Estimates, from a fitted model

IIRC the ML-estimated mean atomic volume of H3Ca6Se4O3Cl is around 18.33 Å³ per atom.
IIRC the ML-estimated mean atomic volume of AlSr2B2FO6 (P21/m, #11) is around 11.55 Å³ per atom.
IIRC the ML-estimated mean atomic volume of P21/c Cs2NaMg2H5C4S14 is around 22.3 Å³ per atom.
IIRC the ML-estimated mean atomic volume of Si3Ni2 is around 12.93 Å³ per atom.
IIRC the ML-estimated mean atomic volume of CuAgP3H6C5O is around 12.68 Å³ per atom.
IIRC the ML-estimated mean atomic volume of Dy3Se4 is around 24.2 Å³ per atom.
IIRC the ML-estimated mean atomic volume of Fe3KCa2O6 is around 15.41 Å³ per atom.
IIRC the ML-estimated mean atomic volume of Na2V3O8 is around 12.63 Å³ per atom.
IIRC the ML-estimated mean atomic volume of C2/c Ta2BH6Hg2Cl8Se2 is around 20.5 Å³ per atom.
IIRC the ML-estimated mean atomic volume of Na2Li4Mg3GaP5 is around 18.25 Å³ per atom.
IIRC the ML-estimated mean atomic volume of Bi6Mg5As2O19 is around 14.94 Å³ per atom.
IIRC the ML-estimated mean atomic volume of Er0.05Tb0.95ZnY5O10 is around 14.26 Å³ per atom.
IIRC the ML-estimated mean atomic volume of CaEr2Te2Se2O14 is around 14.11 Å³ per atom.
IIRC the ML-estimated mean atomic volume of Y6Ba8OF32 is around 15.41 Å³ per atom.
IIRC the ML-estimated mean atomic volume of Pa-3 PH6AgC4N2F6 is around 11.16 Å³ per atom.